Estimated by a model fitted to DFT

When interstitial W diffusion in 3C-silicon carbide (F4̄3m) (neutral charge state) is calculated with surrogate HSE06, the migration barrier is 2.23 eV.